This document contains no calculations or measurements, only machine-learned estimates of what each named method would give. Some random noise has been added.

The total complex binding energy (summed formation energies of the neutral constituents minus that of the neutral cluster) obtained with ML-estimated HSE06 for the P2Mg2V cluster in germanium is 5.1 eV.
Evaluating the segregation energy (minimum dopant energy over interface sites minus its energy within the semiconductor) for interstitial Zr at the interface between Ni3Ge and Ge(110) (remark: an idealized interface) with ML-estimated r2SCAN gives about -2.8 eV.
If ML-estimated HSE06 is used for interstitial Ti with the Nb-on-Zr substitution as its nearest neighbour in ZrSiO4 (I41/amd), the resulting binding energy (cost of moving the two defects far apart, all species neutral) is 0.59 eV.
System: Cl at a site normally held by Si immediately neighbouring the Au-on-Si substitution in silicon; functional: ML-estimated HSE06; binding energy (energy released when two neutral defects form a neutral pair): 2.80 eV.
ML-estimated r2SCAN+rVV10 puts the separation energy per unit area (after relaxation, impurity kept on the side that minimizes the energy) for an overlayer of Cu(111) on Ta2C(01-12) (anti-CdI2 structure) with C at a dose of 1.2e15 cm^-2 at the buried interface (remark: this method has passed no lab check, and failed one on pairs that react) at about 2.1 J/m².
For Ga(010)/CoSi(001) (FeSi structure) with an amount of S equivalent to 0.62 ML between film and substrate (remark: not checked against measurements), ML-estimated r2SCAN gives the work of separation after relaxation as 1.0 J/m².
The work of separation after relaxation that ML-estimated r2SCAN assigns to the Ir(111)/PtCoO2(01-12) (delafossite structure) interface with a sheet density of 1.3e15 Zr atoms per cm² (remark: not checked against measurements) is 3.39 J/m².
Modelling the amorphous HfSiO4/Si(001) interface with interstitial Nb (remark: an idealized interface; a learned potential made the glass) with ML-estimated r2SCAN, one finds that the interfacial segregation energy (energy at the preferred interface site, taking the semiconductor interior as zero) is about 0.36 eV.
For a single H atom replacing Ge directly beside substitutional Cd on the Si site in SiGe, the pair binding energy (energy of the isolated neutral defects minus that of the neutral pair) at the ML-estimated HSE06 level of theory is about 1.77 eV.
Question: For the defect formed when a vacancy left by a missing Zr atom captures interstitial F in Hf0.5Zr0.5O2 in hafnia's polar orthorhombic form, with Hf and Zr in alternate (001) planes, what is the pair binding energy (energy of the isolated neutral defects minus that of the neutral pair) in ML-estimated HSE06? Answer: 2.08 eV.
When an interface between Na and Si(001) containing the Zn_i defect (remark: an idealized interface) is treated with ML-estimated r2SCAN, the segregation energy (minimum dopant energy over interface sites minus its energy within the semiconductor) is -1.6 eV.
The work of separation (relaxed, with the impurity staying on whichever surface gives the lower energy) obtained with ML-estimated r2SCAN for a film of Pb(111) on scheelite-type HfGeO4(112) with 1.2e15 Cl atoms per square centimetre at the interface (remark: not checked against measurements) is 0.7 J/m².
For the W(110)-on-Pd2Si(10-11) (Fe2P structure) interface carrying 8.2 P atoms per square nanometre (remark: this method has passed no lab check, and failed one on pairs that react), we find the ML-estimated r2SCAN+rVV10 work of adhesion (energy per area to part the interface into relaxed surfaces, leaving the impurity where the energy is lower) to be 2.3 J/m2.
At the ML-estimated HSE06 level, the defect-pair binding energy for the nearest-neighbour pair of substitutional Sb on the B site and substitutional Zr on the B site in BN (F-43m) (remark: all defects neutral) is -0.41 eV.
The relaxed work of separation (cost per unit area of detaching the film, with the impurity on the more favourable face) that ML-estimated r2SCAN assigns to an interface holding an amount of Cl equivalent to 1/2 ML between NiAl(110) and rhombohedral perovskite-type LaAlO3(10-10) (remark: not checked against measurements) is 0.1 J/m2.
For reference, the ML-estimated r2SCAN+rVV10 relaxed work of separation for Re(0001) in contact with zircon-type YVO4(100) across an interface containing B impurities at 7.9e14 cm⁻² (remark: this method failed a lab check: a work of adhesion's change between two substrates) is 0.9 J/m2.
